Approximate values from a learned model for real and hypothetical materials (not first-principles results)

Task: estimate the ML-r2SCAN meta-GGA result for rhombohedral MnRu3Si4 (space group R-3c, #167).
Answer: plasma frequency 3.73 eV

Q: What does ML-r2SCAN meta-GGA give for cubic FeGa4 (space group I-43d, #220)?
A: The plasma frequency is 2.51 eV.

Q: What does ML-r2SCAN meta-GGA give for tetragonal Al16Pd7Pt56Au (space group I4/mmm, #139)?
A: The plasma frequency is 3.30 eV.

Task: estimate the ML-r2SCAN meta-GGA result for orthorhombic Ca2RuSi2 (space group Immm, #71).
Answer: plasma frequency 3.50 eV

Task: estimate the ML-r2SCAN meta-GGA result for tetragonal La8PdRu4Pt3C4 (space group P4/mmm, #123).
Answer: plasma frequency 3.17 eV

Q: What does ML-r2SCAN meta-GGA give for YPtAuGe2 (space group P4/nmm)?
A: The plasma frequency is 4.98 eV.

Task: estimate the ML-r2SCAN meta-GGA result for rhombohedral Mn3Fe2Co2Ni6Rh3 (space group R-3m, #166).
Answer: plasma frequency 4.52 eV

Task: estimate the ML-r2SCAN meta-GGA result for monoclinic MgPd2Zn2 (space group C2/m, #12).
Answer: plasma frequency 6.83 eV

Q: What does ML-r2SCAN meta-GGA give for tetragonal RhAu4Zn5 (space group P4/mmm, #123)?
A: The plasma frequency is 7.16 eV.

Task: estimate the ML-r2SCAN meta-GGA result for Zr2SnS (space group R3m).
Answer: plasma frequency 2.81 eV

Task: estimate the ML-r2SCAN meta-GGA result for Sr6Ag5Sn (space group Cmmm).
Answer: plasma frequency 3.18 eV

Q: What does ML-r2SCAN meta-GGA give for tetragonal Sm2Sc12Ga2Au2Se11 (space group P-4, #81)?
A: The plasma frequency is 2.29 eV.

Task: estimate the ML-r2SCAN meta-GGA result for Fe5Zn8 (space group I-43m).
Answer: plasma frequency 4.39 eV

Q: What does ML-r2SCAN meta-GGA give for Fe3Cu2GeIrAu3 (space group P4mm)?
A: The plasma frequency is 4.89 eV.

Task: estimate the ML-r2SCAN meta-GGA result for Ta4Ga2P6Pt3Br9 (space group Pmn21).
Answer: plasma frequency 1.62 eV

Task: estimate the ML-r2SCAN+rVV10 result for tetragonal FeNbSe2 (space group P-4m2, #115).
Answer: plasma frequency 1.73 eV